ML-r2SCAN+rVV10 gives H12C9N7ClO7 (C2/c) a me* of 7.9 m_0.
ML-r2SCAN+U predicts that FrMgTiF6 (Imma) has a me* of 16.7 m_0.
ML-r2SCAN+U gives K3PbNi2F9 (P-3m1) a me* of 4.0 m_0.
ML-r2SCAN+rVV10 gives MgBe7P8H24 (C2) a me* of 1.15 m_0.
ML-r2SCAN gives Ca2SiTe4 (P21) a me* of 0.67 m_0.
ML-r2SCAN+rVV10 predicts that K2YInH4Cl12 (R3) has a me* of 1.31 m_0.
ML-r2SCAN predicts that NaPbInF6 (P42nm) has a me* of 1.41 m_0.
ML-r2SCAN+rVV10 gives CsTlHgCl6 (P312) a me* of 1.04 m_0.